Machine-learning estimates for known or invented materials:

At the ML-r²SCAN level, La2Fe5CoIr2 (Fmmm) shows a resistivity times mean free path along best axis of 19 ×10⁻¹⁶ Ω m². According to ML-r²SCAN, Ti2Mo9Tc (P-3m1) has a width of hyperbolic range of 0.00 eV. At the ML-r2SCAN+U and HSE06 level, Ra2Ni(PO4)2 (P21/c) shows an electronic polarisability of 18 Å³ per formula unit. At the ML-r2SCAN+rVV10 shifted to the HSE06 gap level, PuClBr2 (P63/mmc) shows a Abbe number of 28. At the ML-r²SCAN level, CaZnSnF6 (P312) shows a hydrostatic bulk modulus of 62 GPa. According to ML-r2SCAN+rVV10, K2BaMgIn4Bi8 (Cc) has a wavelength (dip in reflectance) of 577 nm. At the ML-r²SCAN level, BaAl2ZnO5 (Pnma) shows a strongest infrared line of 689 cm-1. At the ML-r²SCAN level, Hf2MoB2 (P4/mbm) (remark: probably metallic, and in good metals electrons carry most of the heat) shows a minimum lattice thermal conductivity of 1.3 W/(m K).